Machine-learning estimates, not calculations

The Ag_Hf-Be_i pair in monoclinic HfO2 was studied in ML-HSE06, where its energy released by the reaction Ag_Hf(0) + Be_i(+2) → Ag_Hf–Be_i(+2) equals 0.6 eV.
Within ML-HSE06, the F_O-Mg_Ge complex in hexagonal GeO2 is found to have a binding energy (positive if they attract) (between neutral defects) of 4.41 eV.
Within surrogate HSE06, a vacant Ga site next to a single Ga atom replacing N in wurtzite GaN (space group P63mc) is found to have a binding energy (positive if they attract) (Ga_N(0) + v_Ga(-1) → Ga_N–v_Ga(-1)) of 5.61 eV.
Within estimated HSE06, C on O's site next to Sc on Si's site in alpha-quartz SiO2 is found to have an association energy for C_O(-2) + Sc_Si(-1) → C_O–Sc_Si(-3) of -1.32 eV.